Machine-learning estimates, not calculations

surrogate HSE run on monoclinic hafnium oxide, N interstitial adjacent to Sn incorporated on the Hf sublattice (remark: shallow levels aren't counted) finished: transition level ε(3+/2+) measured from the VBM = 1.19 eV
ML-predicted HSE run on silicon carbide (SiC) (P6₃mc), Mg interstitial migration, 4H, doubly positive finished: migration barrier = 2.48 eV
ML-predicted HSE run on α-Al2O3 (R-3c), Mg on Al's site next to Re on Al's site (remark: shallow levels aren't counted) finished: transition level ε(2+/1+) measured from the VBM = 1.64 eV
estimated HSE run on α-quartz SiO2 (P3221), Ge on Si's site next to Zn on Si's site (remark: shallow levels aren't counted) finished: transition level ε(0/1−) measured from the VBM = 1.86 eV
estimated HSE run on hexagonal gallium nitride, Cu incorporated on the Ga sublattice adjacent to As incorporated on the N sublattice (remark: shallow levels aren't counted) finished: transition level ε(1−/2−) measured from the VBM = 2.27 eV